Surrogate-model predictions

According to ML-estimated HSE06, a single N atom replacing O and a single Cu atom replacing Hf on neighbouring sites in monoclinic HfO2 (remark: shallow levels aren't counted) has a transition level above valence band (+4/+3) of 0.91 eV.